ML-r2SCAN meta-GGA predicts that Ba₃Rh₄Ga₄ (I4̄3m, no. 217) has an imaginary part of the relative permittivity at 633 nm of 12.4.
ML-r2SCAN meta-GGA predicts that Zr2Ti19Al39 (C2) has an imaginary part of the relative permittivity at 633 nm of 22.9.
ML-r2SCAN meta-GGA gives ScTaSn4 (R3m) an imaginary part of the relative permittivity at 633 nm of 25.5.
ML-r2SCAN meta-GGA gives La2Hf2V5Co (P4/mmm) an imaginary part of the relative permittivity at 633 nm of 26.5.
ML-r2SCAN meta-GGA gives LaSc₂Al₂ (Cmcm, no. 63) an imaginary part of the relative permittivity at 633 nm of 25.8.
ML-r2SCAN meta-GGA gives CaTiC₄ (Pbam, no. 55) an imaginary part of the relative permittivity at 633 nm of 6.6.
ML-r2SCAN meta-GGA gives ScZr₃Co₂ (Pmc2₁, no. 26) an imaginary part of the relative permittivity at 633 nm of 22.1.
ML-r2SCAN meta-GGA gives ZrPdP (Pnma) an imaginary part of the relative permittivity at 633 nm of 20.3.
ML-r2SCAN meta-GGA predicts that Sc₆SnAs₂Te₃ (C2/m, no. 12) has an imaginary part of the relative permittivity at 633 nm of 10.9.
ML-r2SCAN meta-GGA predicts that CaAgGa₂Zn₂ (P3̄m1, no. 164) has an imaginary part of the relative permittivity at 633 nm of 20.2.
ML-r2SCAN meta-GGA predicts that SmCo₃B₂ (P6/mmm, no. 191) has an imaginary part of the relative permittivity at 633 nm of 21.8.
ML-r2SCAN meta-GGA predicts that InTa4Te8 (F-43m) has an imaginary part of the relative permittivity at 633 nm of 8.6.
ML-r2SCAN meta-GGA gives Nb₁₂Cr₄Ga₇BiC₈ (P3̄m1, no. 164) an imaginary part of the relative permittivity at 633 nm of 21.9.
ML-r2SCAN meta-GGA gives YZr₂Rh₆ (P6/mmm, no. 191) an imaginary part of the relative permittivity at 633 nm of 29.7.
ML-r2SCAN meta-GGA gives Hf₂PdIn₂ (C2/c, no. 15) an imaginary part of the relative permittivity at 633 nm of 20.2.
ML-r2SCAN meta-GGA gives Co₃ZnGa₂ (P4/mmm, no. 123) an imaginary part of the relative permittivity at 633 nm of 19.1.